Surrogate-model predictions for possibly hypothetical materials (not simulated directly):

With ML-r²SCAN+rVV10, we obtain for GeTiSe4 (No. 10) a solar absorptance α_s (opaque) of 63.0 %.
Calculations on Co6Ge2Si (P-62m) with ML-DFT (r2SCAN) yield a solar absorptance α_s (opaque) of 43.1 %.
Calculations on CaLa2Cu4Ga4 (Immm) with ML-DFT (r2SCAN) yield a solar absorptance α_s (opaque) of 37.7 %.
With ML-DFT (r2SCAN), we obtain for MnGa3Ir3PtRh8 (No. 225) a solar absorptance α_s (opaque) of 30.4 %.
Calculations on Sr2Al7 (No. 164) with ML-DFT (r2SCAN) yield a solar absorptance α_s (opaque) of 31.3 %.
With ML-DFT (r2SCAN), we obtain for Y5Ga2Sn5 (C2/m) a solar absorptance α_s (opaque) of 42.6 %.
With ML-DFT (r2SCAN), we obtain for Y3MgSn12 (P4/mmm) a solar absorptance α_s (opaque) of 21.0 %.
Calculations on Ni4SeSb3 (Imm2) with ML-DFT (r2SCAN) yield a solar absorptance α_s (opaque) of 37.1 %.
With ML-DFT (r2SCAN), we obtain for Ta6Ge5Ir (No. 71) a solar absorptance α_s (opaque) of 41.4 %.
Calculations on BaNi2Au (No. 166) with ML-DFT (r2SCAN) yield a solar absorptance α_s (opaque) of 46.1 %.
With ML-DFT (r2SCAN), we obtain for NdMn2C2 (No. 70) a solar absorptance α_s (opaque) of 49.0 %.
With ML-DFT (r2SCAN), we obtain for Y2Pt4GaGe3 (No. 115) a solar absorptance α_s (opaque) of 41.8 %.